ML-r2SCAN gives a neutral Cu vacancy in LaSc2CoCu (space group Cmmm) (Cu-rich) a defect formation energy of 0.8 eV.
ML-r2SCAN+rVV10 gives a neutral S vacancy in Be15MnS16 (space group I-43m) (S-rich) a defect formation energy of 5.0 eV.
ML-r2SCAN gives the neutral V_La defect in PtAgLa (space group No. 139) (μ_La at the La-rich limit) a defect formation energy of 3.9 eV.
ML-r2SCAN+rVV10 predicts that the neutral V_Bi defect in BiGaSrSe₄ (space group No. 125) (μ_Bi at the Bi-rich limit) has a defect formation energy of 3.1 eV.